{"formula": "Pt2Co2Fe7Mn28", "sg": "P63/mmc", "xc": "ML-r2SCAN", "formation enthalpy [eV atom⁻¹]": 0.00}
{"formula": "W2B (101) [I4/mcm] on a SrZn2P2 (0001) [P-3m1] substrate", "xc": "ML-r2SCAN+rVV10 with HSE06 band edges", "remark": "this method failed a lab check", "Schottky barrier height for electrons [eV]": 0.54}
{"formula": "La2Au4Sn3Ge", "sg": "P-4m2", "case": "(100) surface", "xc": "ML-r2SCAN", "surface energy σ [J/m²]": 0.78}
{"formula": "crystalline Cr3Nb–a-HfO2 interface, interfacial oxygen 4.5 nm⁻²", "xc": "ML-r2SCAN", "remark": "a learned potential made the glass; this method failed a lab check", "eWF [eV]": 4.09}
{"formula": "Ni(111) on W2C(101) (ζ-Fe2N structure)", "xc": "ML-r2SCAN+rVV10", "remark": "this method failed a lab check", "ideal work of separation (W_sep) [J/m²]": 4.27}
{"formula": "CaSO3", "sg": "P63", "case": "nitrogen substitutional on oxygen (N_O)", "xc": "an ML model of the study of a defect (r2SCAN, against HSE06's band edges, with one trapped carrier's self-interaction removed)", "remark": "further charges may be stable", "defect formation energy at mid-gap under the most favorable growth conditions [eV]": 1.99}
{"formula": "amorphous Ta52B32Al16", "xc": "ML-r2SCAN", "remark": "a learned potential made the glass; the modulus is about 15% above a fully relaxed glass's", "elastic modulus (E) [GPa]": 227}
{"formula": "Cs2Fr4Fe2O5", "sg": "C2/m", "xc": "ML-r2SCAN+U", "bulk modulus K [GPa]": 25.9}
{"formula": "amorphous Ga5Ge34As3Te17S41", "xc": "ML-HSE06", "remark": "a learned potential made the glass", "predicted bandgap energy with band tails omitted [eV]": 1.91}
{"formula": "amorphous Ge47Te53", "xc": "an ML model of a learned potential", "density [g/cm3]": 5.46}
{"formula": "Ga3BaO8(10-1) surface", "sg": "P21/m", "xc": "ML-r2SCAN+U", "surface energy σ [J/m²]": 0.61}
{"formula": "Al3Mn–a-HfO2 interface, interfacial oxygen 2 nm⁻²", "xc": "ML-r2SCAN", "remark": "a learned potential made the glass; this method failed a lab check", "eWF [eV]": 3.54}
{"formula": "Zn2SrF6", "sg": "C2/m", "xc": "ML-r2SCAN+rVV10", "hole effective mass [m₀]": 5.3}
{"formula": "Mo (111) [Im-3m] on a SiC (110) [F-43m] substrate", "xc": "ML-r2SCAN+rVV10 with HSE06 band edges", "remark": "this method failed a lab check", "Schottky barrier height for electrons [eV]": 0.56}
{"formula": "monolayer SnO/VSe2", "xc": "ML-r2SCAN+rVV10", "work of separation without relaxation [J/m²]": 0.24}
{"formula": "amorphous Zn53In36Zr11 oxide", "xc": "ML-r2SCAN+rVV10", "remark": "a learned potential made the glass", "elastic modulus (E) [GPa]": 103}
{"formula": "amorphous Ge54Te12S34", "xc": "an ML model of a learned potential", "density [g/cm3]": 4.17}
{"formula": "Y2GdNa3Te6", "sg": "P-1", "case": "at 300 K", "xc": "ML-r2SCAN+rVV10", "isotope-pure lattice thermal conductivity (LTC) [W/mK]": 1.73}
{"formula": "RbPd2F5", "sg": "Imma", "xc": "ML-r2SCAN", "predicted VBM–CBM gap [eV]": 0.84}
{"formula": "In0.5625Ga0.4375As0.5Sb0.5/InxAl1−xSb (x = 0.1875) interface, strained to GaSb (110)", "xc": "ML-HSE06 with spin–orbit coupling", "remark": "this method failed a lab check", "CBM of In0.1875Al0.8125Sb relative to In0.5625Ga0.4375As0.5Sb0.5 [eV]": 0.98}
{"formula": "Ir4Co3Ga2Cr19Mn", "sg": "P3m1", "xc": "ML-PBEsol", "intrinsic resistivity at 300 K [micro-ohm cm]": 95}
{"formula": "stack with a mixed oxide of lithium (75%) and boron (25%) between amorphous SiO2 and amorphous HfO2", "xc": "ML-r2SCAN", "remark": "a learned potential made the glass; this method failed a lab check; the HfO2 is largely crystalline", "V_t shift [V]": -0.806}
{"formula": "Th2HgS5", "sg": "C2/c", "xc": "ML-r2SCAN", "bulk modulus K [GPa]": 71}
{"formula": "Na3OsO4", "sg": "P2/c", "case": "(011) surface", "xc": "ML-r2SCAN+U", "IP [eV]": 3.13}